Calculated results with some random noise added

HfZrO4 in Pc, Mg on Hf's site next to interstitial H, an ordered alloy | approximate HSE06 | Eb (> 0 is attractive) for Mg_{Hf}^2- + H_{i}^+ ⇌ (Mg_{Hf}–H_{i})^-: 1.26 eV
zinc-blende ZnS, Na_{Zn}–Na_{Zn} center | approximate HSE06 | Eb (> 0 is attractive) for neutral pair from neutral constituents: 1.85 eV
4H-SiC, O_{C}–Ti_{Si} center | approximate HSE06 | Eb (> 0 is attractive) for O_{C}^+ + Ti_{Si}^0 ⇌ (O_{C}–Ti_{Si})^+: 1.4 eV
B1 MgO, B_{Mg}–N_{O} center | approximate HSE06 | Eb (> 0 is attractive) for B_{Mg}^- + N_{O}^- ⇌ (B_{Mg}–N_{O})^2-: 1.44 eV
monoclinic HfO2 in P21/c, F on O's site next to Si on Hf's site | approximate HSE06 (remark: some electrons of Si_Hf(-2) may be the host's own) | Eb (> 0 is attractive) for F_{O}^+ + Si_{Hf}^2- ⇌ (F_{O}–Si_{Hf})^-: 0.48 eV
α-quartz SiO2, Mg_{Si}–V_{O} center | approximate HSE06 (remark: the host may rearrange around Mg_Si(0)) | Eb (> 0 is attractive) for Mg_{Si}^0 + V_{O}^0 ⇌ (Mg_{Si}–V_{O})^0: 5.63 eV
beta-Si3N4 in P63/m, C on Si's site next to interstitial O | approximate HSE06 (remark: C_Si–O_i(0) can rearrange into a lower defect; C_Si–O_i can rearrange into a lower defect) | Eb (> 0 is attractive) for C_{Si}^0 + O_{i}^0 ⇌ (C_{Si}–O_{i})^0: 1.15 eV
wurtzite GaN in P63mc, Li_{Ga}–P_{N} center | approximate HSE06 (remark: Li_Ga–P_N(+2) can rearrange into a lower defect; Li_Ga–P_N can rearrange into a lower defect) | Eb (> 0 is attractive) for Li_{Ga}^+ + P_{N}^+ ⇌ (Li_{Ga}–P_{N})^2+: 4.42 eV
zinc-blende InP, C_{P}–Si_{In} center | approximate HSE06 | Eb (> 0 is attractive) for neutral pair from neutral constituents: 1.81 eV
diamond cubic Si in Fd-3m, Sb on Si's site next to Zn on Si's site | approximate HSE06 | Eb (> 0 is attractive) for Fermi level at the conduction band minimum: 1.58 eV
h-BN in P63/mmc, O_{N}–O_{N} center | approximate HSE06 | Eb (> 0 is attractive) for Fermi level at the valence band maximum: -1.15 eV
θ-Al2O3, N_{O}–N_{O} center | approximate HSE06 | Eb (> 0 is attractive) for N_{O}^+ + N_{O}^+ ⇌ (N_{O}–N_{O})^2+: 2.68 eV
zinc-blende GaAs in F-43m, Be_{Ga}–Si_{As} center | approximate HSE06 | Eb (> 0 is attractive) for Be_{Ga}^- + Si_{As}^- + 2 h⁺ ⇌ (Be_{Ga}–Si_{As})^0: -0.22 eV
rhombohedral LaAlO3 in R-3c, Ca_{La}–Si_{Al} center | approximate HSE06 | Eb (> 0 is attractive) for Fermi level in the middle of the gap: 0.01 eV
monoclinic ZrO2 in P21/c, Sc on Zr's site next to interstitial H | approximate HSE06 | Eb (> 0 is attractive) for Sc_{Zr}^0 + H_{i}^+ ⇌ (Sc_{Zr}–H_{i})^+: 0.3 eV
wurtzite ZnO, Mg_{Zn}–V_{O} center | approximate HSE06 | Eb (> 0 is attractive) for Mg_{Zn}^0 + V_{O}^0 ⇌ (Mg_{Zn}–V_{O})^0: -0.14 eV
wurtzite AlN, Ga_{Al}–O_{N} center | approximate HSE06 | Eb (> 0 is attractive) for Fermi level in the middle of the gap: -0.53 eV
sinoite (Si2N2O), O_{N}–H_{i} center | approximate HSE06 | Eb (> 0 is attractive) for O_{N}^+ + H_{i}^- ⇌ (O_{N}–H_{i})^0: 2.46 eV
hafnon (HfSiO4), H_{i}–H_{i} center | approximate HSE06 | Eb (> 0 is attractive) for Fermi level at the conduction band minimum: 0.49 eV
rutile GeO2, F_{O}–Sb_{Ge} center | approximate HSE06 | Eb (> 0 is attractive) for F_{O}^+ + Sb_{Ge}^+ ⇌ (F_{O}–Sb_{Ge})^2+: -0.66 eV